The (011) facet of K₂ICOCl₅ in Pnma, #62 (from the bulk band edges) was studied in ML-r2SCAN+rVV10, where its ionization potential (IP) equals 6.36 eV.
Within ML-hybrid DFT (HSE06), the (310) facet of Bi₂Ge₃Se₆ in Cm, #8 (from the bulk band edges) is found to have an ionization potential (IP) of 4.90 eV.
The (112̄) facet of AgCuTeS₃ in P2₁/m, #11 (from the bulk band edges) was studied in ML-DFT (r2SCAN), where its ionization potential (IP) equals 5.12 eV.
The (213) facet of potassium tetrachloroiodate in I4/mcm, #140 (from the bulk band edges) was studied in ML-r2SCAN+rVV10, where its ionization potential (IP) equals 6.75 eV.
The (110) facet of NiMgO₂ in I4̄2d, #122 (from the bulk band edges) was studied in ML-DFT (r2SCAN), where its ionization potential (IP) equals 5.15 eV.
The (0001) surface of CdTiTeO6 in P312 (from the bulk band edges) was studied in ML-hybrid DFT (HSE06), where its ionization potential (IP) equals 7.88 eV.
The (012) facet of Cr₂FeBaO₈ in P1̄, #2 (from the bulk band edges) was studied in ML-hybrid DFT (HSE06), where its ionization potential (IP) equals 6.63 eV.
Within ML-hybrid DFT (HSE06), the (201̄) facet of TaSbO₄ in C2/c, #15 (from the bulk band edges) is found to have an ionization potential (IP) of 6.50 eV.